Machine-learning estimates for real and hypothetical materials (not simulated directly):

ML-r²SCAN run on LaB2S4F (space group Pbca, No. 61) (remark: without LO-TO splitting) finished: top zone-centre optical mode = 1042 cm^-1
ML-r²SCAN run on LiTaO2 (space group P6_3/mmc, No. 194) finished: static ε_r = 14.0
ML-HSE06 with spin–orbit coupling run on CdMgSe (Cd fraction 0.5)/AlAsP (P fraction 0.75) heterostructure, pseudomorphic on GaAs(110) (remark: this method failed a lab check) finished: conduction band offset of AlAs0.25P0.75 with respect to Cd0.5Mg0.5Se = 0.19 eV
ML-r2SCAN+rVV10 with HSE06 band edges run on LiTl (100) [Pm-3m]/InGaSb2 (112) [P-4m2] [zincblende (110)] Schottky contact (remark: this method failed a lab check) finished: φ_Bn = -0.01 eV